| compound | symmetry | method | estimated E_g^dir [eV] |
|---|---|---|---|
| AgIn5Te8 | C2 | ML-r2SCAN+rVV10 | 0.58 |
| triclinic B₁₁H₁₀Br₄N₂Pd | P1̄ | ML-r2SCAN+rVV10 | 1.84 |
| monoclinic In₅As₃Te₃ | Cm | ML-r2SCAN meta-GGA | 0.21 |
| tetragonal WHf₂O₆ | P4₂/nmc | ML-r2SCAN+U | 1.90 |
| monoclinic Cr₄Sr₃Na₂F₂₀ | P2₁/c | ML-r2SCAN+U | 3.75 |
| P2O5 | Pmn21 | ML-GW (G₀W₀@r2SCAN) | 9.03 |
| orthorhombic Ta₄Mg₅N₁₀ | Fmm2 | ML-r2SCAN meta-GGA | 1.23 |
| triclinic K₃As₄OBr₂I₄F₇ | P1 | ML-HSEsol | 3.50 |
| triclinic IrSrOF₄ | P1̄ | ML-r2SCAN meta-GGA | 0.39 |
| K6NaCe4AgTe12 | Cmc21 | ML-r2SCAN+rVV10 | 0.53 |
| orthorhombic CdMg₂SeS₂ | Cmc2₁ | ML-HSE06 hybrid DFT | 3.43 |
| KYMgCdSe2S2 | R3m | ML-HSE06 hybrid DFT | 2.80 |
| MoH16C12S4N6 | P21/c | ML-r2SCAN+rVV10 | 1.31 |
| Rb6Hf2S8F3 | I41/a | ML-r2SCAN+rVV10 | 1.97 |
| NiCrBaO4 | P21/m | ML-r2SCAN+U | 1.46 |
| monoclinic TaInS₄ | P2₁/c | ML-r2SCAN+rVV10 | 0.49 |
| orthorhombic NbCa₄LiBa₂O₉ | P222 | ML-HSE06 hybrid DFT | 4.74 |
| CuMoTiO4 | P-1 | ML-r2SCAN+U | 1.18 |
| orthorhombic SrSeS₃ | Pnma | ML-r2SCAN+rVV10 | 1.84 |
| Al2In4Ga4As5P5 | Pm | ML-r2SCAN meta-GGA | 1.14 |
| tetragonal ZnBaAsF | I4mm | ML-GW (G₀W₀@HSE06) | 1.51 |
| monoclinic potassium metaphosphate | P2/m | ML-r2SCAN meta-GGA | 5.77 |
| monoclinic TiKTl₂F₆ | P2₁/c | ML-HSE06 hybrid DFT | 2.80 |
| Rb2ZrCl4F2 | C2/m | ML-r2SCAN+rVV10 | 4.15 |